Machine-learning estimates, not calculations

Task: estimate the ML-predicted HSE06 result for Mo on Zn's site next to a vacancy of Zn in wurtzite ZnO (P63mc).
Answer: pair binding energy for a Fermi level at the conduction band's bottom 1.51 eV

Task: estimate the surrogate HSE06 result for interstitial Mn next to interstitial Na in silicon.
Answer: binding energy evaluated at mid-gap -0.05 eV